Li4PaS5 (I4/m) | ML-r2SCAN meta-GGA | density of states at the Fermi energy including spin-orbit interaction: 0.46 per eV per atom